- tetragonal NiInTeO6 (P4_2nm, No. 102): ML-r2SCAN+U and HSE06 total (electronic + ionic) dielectric constant 13.9
- rhombohedral La3Al5O12 (R3m, No. 160): ML-r2SCANh total (electronic + ionic) dielectric constant 15.6
- Sr3Lu2O6 (Amm2): ML-DFT-r2SCAN total (electronic + ionic) dielectric constant 15.6
- tetragonal Sr4In2Te2Se5 (P4/mbm, No. 127): ML-r2SCAN and r2SCAN+rVV10 total (electronic + ionic) dielectric constant 13.9
- agricolaite (K4UO2(CO3)3): ML-r2SCANh total (electronic + ionic) dielectric constant 6.27
- VSbO5 (Cc): ML-DFT-r2SCAN total (electronic + ionic) dielectric constant 12.8
- triclinic KV2GaF10 (P-1, No. 2): ML-r2SCAN+U and HSE06 total (electronic + ionic) dielectric constant 7.1
- trigonal Rb2PuCl6 (P312, No. 149): ML-r2SCAN+rVV10 and HSE06 total (electronic + ionic) dielectric constant 5.63
- cubic LuScMn2O7 (Fd-3m, No. 227): ML-PBEsol+U total (electronic + ionic) dielectric constant 27.6
- monoclinic MnFe3Nb8O24 (P2, No. 3): ML-r2SCAN+U, with HSE06's ε∞ total (electronic + ionic) dielectric constant 24.1
- orthorhombic Rb2Ce2S5 (Cmce, No. 64): ML-r2SCAN and r2SCAN+rVV10 total (electronic + ionic) dielectric constant 21.2
- orthorhombic Rb3Bi2TlF12 (Pna2_1, No. 33): ML-DFT-r2SCAN total (electronic + ionic) dielectric constant 11.5
- Na3Mg(CO3)2Br (Fd-3): ML-DFT-r2SCAN total (electronic + ionic) dielectric constant 5.97
- triclinic SnSb2F12 (P-1, No. 2): ML-r2SCAN+U+rVV10 and HSE06 total (electronic + ionic) dielectric constant 11.5
- hexagonal Sr4Ta2O9 (P6_3/m, No. 176): ML-r2SCANh total (electronic + ionic) dielectric constant 12.9
- Cs2SiH6 (Fm-3m): ML-DFT-r2SCAN total (electronic + ionic) dielectric constant 6.08
- rhombohedral Pb2FePoO6 (R3m, No. 160): ML-DFT-HSE06 total (electronic + ionic) dielectric constant 64.8
- orthorhombic SnMoO4 (Ama2, No. 40): ML-r2SCANh total (electronic + ionic) dielectric constant 35.9
- monoclinic Ag2MgSiTeS3 (Cm, No. 8): ML-DFT-r2SCAN total (electronic + ionic) dielectric constant 8.8
- RbPt2Se3 (P-3m1): ML-DFT-r2SCAN total (electronic + ionic) dielectric constant 11.7
- tetragonal Ba2CrMoO6 (I4/mmm, No. 139): ML-r2SCAN+U and HSE06 total (electronic + ionic) dielectric constant 24.4
- monoclinic Ca4ScTa2CO12 (P2_1, No. 4): ML-DFT-r2SCAN total (electronic + ionic) dielectric constant 25.3
- tetragonal Mn2MgF6 (P4_2/mnm, No. 136): ML-r2SCAN+U and HSE06 total (electronic + ionic) dielectric constant 6.36
- monoclinic TlEuW2O8 (C2/c, No. 15): ML-DFT-r2SCAN total (electronic + ionic) dielectric constant 19.7